Approximate values from a learned model for real and hypothetical materials:

1. V<sub>5</sub>Al<sub>7</sub>Ta<sub>5</sub>Ho<sub>7</sub>Ge<sub>13</sub> [#65]: ML-r2SCAN, quasi-harmonic to first order average linear CTE at 300 K (r2SCAN) 9.3 ×10⁻⁶ K⁻¹
2. ZnZr<sub>2</sub>Ca<sub>3</sub>BaO<sub>9</sub> [#123]: ML-r2SCAN, quasi-harmonic to first order average linear CTE at 300 K (r2SCAN) 11.9 ×10⁻⁶ K⁻¹
3. GeAsTe3 [R-3]: ML-r2SCAN+rVV10, quasi-harmonic to first order average linear CTE at 300 K (r2SCAN) 14.3 ×10⁻⁶ K⁻¹
4. P [R-3m]: ML-r2SCAN+rVV10 α<sub>V</sub>/3 at 300 K 12.5 ×10⁻⁶ K⁻¹
5. Cu<sub>2</sub>Sc<sub>3</sub> [#127]: ML-r²SCAN α<sub>V</sub>/3 at 300 K 12.8 ×10⁻⁶ K⁻¹
6. Tl<sub>2</sub>Ba<sub>3</sub>O<sub>6</sub> [#139]: ML-r²SCAN α<sub>V</sub>/3 at 300 K 15.1 ×10⁻⁶ K⁻¹
7. Pt<sub>6</sub>Tc<sub>3</sub>NbTa<sub>4</sub> [#121]: ML-r2SCAN, quasi-harmonic to first order average linear CTE at 300 K (r2SCAN) 6.7 ×10⁻⁶ K⁻¹
8. Cd<sub>3</sub>BeO<sub>4</sub> [#215]: ML-r2SCAN+rVV10 α<sub>V</sub>/3 at 300 K 4.4 ×10⁻⁶ K⁻¹
9. PdScZr<sub>2</sub> [#194]: ML-r²SCAN α<sub>V</sub>/3 at 300 K 9.1 ×10⁻⁶ K⁻¹
10. Fe<sub>2</sub>Mn<sub>7</sub>MgP<sub>5</sub> [#62]: ML-r²SCAN α<sub>V</sub>/3 at 300 K 14.2 ×10⁻⁶ K⁻¹
11. Ge<sub>2</sub>Bi<sub>4</sub>SbMo<sub>3</sub>Pd<sub>2</sub>O<sub>24</sub> [#1]: ML-r2SCAN+rVV10 α<sub>V</sub>/3 at 300 K 7.1 ×10⁻⁶ K⁻¹
12. Fe<sub>6</sub>Si [#166]: ML-r2SCAN, quasi-harmonic to first order average linear CTE at 300 K (r2SCAN) 11.8 ×10⁻⁶ K⁻¹
13. Pt<sub>2</sub>Ru<sub>3</sub> [#166]: ML-r²SCAN α<sub>V</sub>/3 at 300 K 8.3 ×10⁻⁶ K⁻¹
14. Sc10Ge6C [P-31m]: ML-r2SCAN, quasi-harmonic to first order average linear CTE at 300 K (r2SCAN) 10.8 ×10⁻⁶ K⁻¹
15. GeTa<sub>2</sub>O<sub>7</sub> [#8]: ML-r²SCAN α<sub>V</sub>/3 at 300 K 2.6 ×10⁻⁶ K⁻¹
16. Sn<sub>3</sub>Zr<sub>5</sub>N [#193]: ML-r2SCAN, quasi-harmonic to first order average linear CTE at 300 K (r2SCAN) 8.5 ×10⁻⁶ K⁻¹